Estimated by a model fitted to DFT

formula	symmetry	case	functional	remark	result
monoclinic HfO2	-	In_Hf-Si_O pair	ML-HSE06	shallow levels aren't counted	transition level for +5/+3 relative to the VBM 2.18 eV
silicon	-	Au_Si substitution next to oxygen at a silicon site	ML-estimated HSE06	shallow levels aren't counted	+1/0 level relative to the VBM 0.52 eV
wurtzite AlN	P63mc	In on Al's site next to Sn on Al's site	surrogate HSE06	shallow levels aren't counted	transition level above valence band (+1/-1) 4.44 eV
alpha-quartz SiO2	P3221	lithium at a silicon site next to a Li_i interstitial	ML-HSE06	shallow levels aren't counted	transition level above valence band (+1/0) 1.13 eV